Compound, Space group, System, Theory, Remark, Transition level above valence band (+1/0) [eV]
Ca3HfZr2N6, "C2/m, No. 12", lanthanum dopant on a calcium site (La_Ca), ML-r2SCAN with HSE06 band edges, further charges may be stable, 1.36
AmBiO4, P2/c, W on Bi's site, ML-r2SCAN with HSE06 band edges, further charges may be stable, 1.39
Ba5Y2Ti3GeO16, "P2_1, No. 4", germanium-on-barium antisite (Ge_Ba), ML-DD-RSH-CAM, further charges may be stable, 2.84
BaGeF6, R-3m, Al on Ge's site, ML-HSE06 hybrid DFT, further charges may be stable, 0.71
Mg2HgZnSe4, "I-42m, No. 121", cobalt dopant on a magnesium site (Co_Mg), ML-r2SCAN+rVV10 with HSE06 band edges, further charges may be stable, 0.24
SiC, F-43m, O on C's site, ML-r2SCAN meta-GGA, further charges may be stable, 2.02
Mg2GaSbN4, "Pmn2_1, No. 31", oxygen dopant on a nitrogen site (O_N), ML-HSE06 hybrid DFT, further charges may be stable, 2.60
NbSP, "P2_1/c, No. 14", vacancy on the sulfur sublattice (V_S), ML-DD-RSH-CAM, further charges may be stable, 0.46
Cd4ZnS5, "R3m, No. 160", lithium dopant on a zinc site (Li_Zn), ML-r2SCAN with HSE06 band edges, further charges may be stable, 0.19
ThSTe, P4/nmm, Co on Th's site, ML-r2SCAN with HSE06 band edges, further charges may be stable, 0.01
Na2GeO3, "Cmc2_1, No. 36", vacancy on the sodium sublattice (V_Na), ML-HSE06 hybrid DFT, further charges may be stable, 0.43
ZnTiO3, R3c, Cl on O's site, ML-r2SCAN with HSE06 band edges, further charges may be stable, 3.86
Bi2Te2Se, "R-3m, No. 166", lithium interstitial (Li_i), ML-r2SCAN+rVV10 with HSE06 band edges, further charges may be stable, 0.69
RaAgF4, "I4/mcm, No. 140", vacancy on the silver sublattice (V_Ag), ML-r2SCAN with HSE06 band edges, further charges may be stable, 0.71
BaWO4, "P4/nbm, No. 125", nitrogen dopant on an oxygen site (N_O), ML-r2SCAN with HSE06 band edges, further charges may be stable, 1.91
Ge2TeO6, "P-31m, No. 162", tellurium self-interstitial (Te_i), ML-HSE06 hybrid DFT, further charges may be stable, 2.01
BaPbF6, "R-3, No. 148", sulfur dopant on a fluorine site (S_F), ML-HSE06 hybrid DFT, further charges may be stable, 3.63
InAl7As8, "F-43m, No. 216", vacancy on the arsenic sublattice (V_As), ML-HSE06 hybrid DFT, further charges may be stable, 1.29
CsBrO3, "R3m, No. 160", oxygen self-interstitial (O_i), ML-HSE06 hybrid DFT, further charges may be stable, 1.16
Sc2Zr3N6, "C2/m, No. 12", molybdenum dopant on a scandium site (Mo_Sc), ML-HSE06 hybrid DFT, further charges may be stable, 1.44
Pb5Si5O14, "P1, No. 1", hydrogen interstitial (H_i), ML-HSE06 hybrid DFT, further charges may be stable, 2.67
YBO2Se, Cmc21, S on O's site, ML-r2SCAN with HSE06 band edges, further charges may be stable, 0.37
HgZnSe2, "Pna2_1, No. 33", neodymium dopant on a zinc site (Nd_Zn), ML-r2SCAN+rVV10 with HSE06 band edges, further charges may be stable; 4f levels left out, 1.06
KNpO2(CO3), "P6_3/mmc, No. 194", potassium self-interstitial (K_i), ML-HSE06 hybrid DFT, further charges may be stable, 3.19